ML-r²SCAN+rVV10 with HSE06 band edges gives the lithium niobate-type LiNbO₃(112̄0)–Pb(111) interface an n-type Schottky barrier height of 0.63 eV. ML-r²SCAN+rVV10 with HSE06 band edges predicts that the andalusite-type Al₂SiO₅(101)–V(110) interface has an n-type Schottky barrier height of 2.44 eV. ML-r²SCAN+rVV10 gives Ir(111) on N-ended Ta2N(0001) (ε-Fe2N structure) (remark: this method failed a lab check) an interface separation energy of 2.52 J m⁻². ML-r2SCAN meta-GGA predicts that Hf₃Pu₇H₄O₁₆ (space group Amm2, No. 38) has an electron-phonon resistivity at 300 K of 126 μΩ·cm. ML-r²SCAN+rVV10 predicts that Be₁₀LaCa₁₁P₉Se₉ (space group Cm, No. 8) has a formation energy from the elements of -1.42 eV per atom. ML-r²SCAN+U, with HSE06's ε∞ gives Cu₅AgGe₅BO₁₈ (space group P1, No. 1) a static dielectric constant ε0 of 8.9. ML-r2SCAN meta-GGA predicts that RbBiTi2O6 (space group P4mm) has a bulk modulus K of 65 GPa. ML-HSE06 hybrid DFT predicts that Pb on Bi's site in BiF5 (space group I4/m) (remark: further charges may be stable) has an acceptor ionization energy (−/0) of 2.30 eV. ML-r²SCAN+rVV10 with HSE06 band edges gives cubic Mg₂Sn(111) covered by cubic TiPtGe(110) an Ev(TiPtGe) - Ev(Mg₂Sn) of -0.31 eV. ML-r²SCAN+rVV10 predicts that a-InZnGaOx (In:Zn:Ga = 63:25:12) (remark: a learned potential made the glass) has an E of 106 GPa. ML-r²SCAN with HSE06's shift predicts that a-Ta₀.₈₅Y₀.₁₅O₂.₃₅ (remark: a learned potential made the glass; this method failed a lab check) has a predicted optical gap E_opt from Tauc extrapolation of 4.72 eV. ML-r2SCAN meta-GGA gives the ordered Hf₀.₈₇₅Zr₀.₁₂₅O₂ (001) surface (space group P1̄, No. 2) an ionisation energy of 6.95 eV.